Estimates for ideal, clean interfaces

formula, method, remark, ideal work of separation [J/m^2]
lanthanum(111) on tantalum hemicarbide (0001), estimated r²SCAN+rVV10, "this method has passed no lab check, and failed one on pairs that react", 3.06
thallium(0001) (P63/mmc)/lead iodide (0001) (P63mc), estimated r²SCAN+rVV10, this method failed a lab check: work of separation, 0.29
Pna21 BiInO3(100) on Pnma LaLuO3(100), estimated r²SCAN+rVV10, -, 2.51
gold(001) on Sr-ended SrVO3(001), estimated r²SCAN+rVV10, "this method has passed no lab check, and failed one on pairs that react", 1.26
R-3m HgIn(01-12) on Pmc21 ScAlN2(100) [wurtzite (11-20)], estimated r²SCAN+rVV10, this method failed a lab check: work of separation, 1.16
thorium mononitride (100) (Fm-3m)/Na3OCl(100) (Pm-3m), estimated r²SCAN+rVV10, this method failed a lab check: work of separation, 1.65
yttrium dihydride (110) (Fm-3m)/aluminum antimonide (110) (F-43m), estimated r²SCAN+rVV10, this method failed a lab check: work of separation, 1.21
dinickel germanide (101) (Pnma)/barium sulfide (100) (Fm-3m), estimated r²SCAN+rVV10, this method failed a lab check: work of separation, 1.19
Ga4GeO8(001) (C2/m)/gallium antimonide (110) (F-43m), estimated r²SCAN+rVV10, -, 0.96
cobalt disilicide (111) (Fm-3m)/VIr3(100) (Pm-3m), estimated r²SCAN+rVV10, -, 4.75
HfRu(100) (Pm-3m)/hafnium(10-11) (P63/mmc), estimated r²SCAN+rVV10, -, 5.69
tantalum hemicarbide (01-11) (P-3m1)/copper niobium sulfide (110) (P-43m), estimated r²SCAN+rVV10, this method failed a lab check: work of separation, 1.85
SrAg5(0001) (P6/mmm)/gallium phosphate (0001) (P3121), estimated r²SCAN+rVV10, this method failed a lab check: work of separation, 2.28
Fm-3m TiN(100) on P63/mmc BaAgP(10-12), estimated r²SCAN+rVV10, this method failed a lab check: work of separation, 0.88
beryllium(0001) on TaN-ended tungsten carbide-type tantalum nitride (10−11), estimated r²SCAN+rVV10, "this method has passed no lab check, and failed one on pairs that react", 3.37
niobium(110) (Im-3m)/potassium tetrafluoroaluminate (102) (P4/mbm), estimated r²SCAN+rVV10, this method failed a lab check: work of separation, 0.41
gold(111) on tetragonal zirconia-type zirconia(101), estimated r²SCAN+rVV10, this method failed a lab check: a work of adhesion's change between two substrates, 0.65
erbium(0001) (P63/mmc)/SrPd2(111) (Fd-3m), estimated r²SCAN+rVV10, -, 2.47
calcium hydride chloride (001) (P4/nmm)/lanthanum fluoride selenide (10-10) (P63/mmc), estimated r²SCAN+rVV10, -, 0.35
Bi2GeO5(100) (Cmc21)/zinc oxide (11-20) (P63mc), estimated r²SCAN+rVV10, -, 2.14
CuAl(10-1) (C2/m)/PdCoO2(0001) (R-3m), estimated r²SCAN+rVV10, -, 4.76
Ta2Se(001) (P4/nmm)/phosphorus(010) (Cmce), estimated r²SCAN+rVV10, this method failed a lab check: work of separation, 0.36
Pnnm CrB4(100) on P4/mmm MnPd(001), estimated r²SCAN+rVV10, -, 5.36
calcium titanate (010) (Pnma)/germanium(100) (Fd-3m), estimated r²SCAN+rVV10, -, 0.9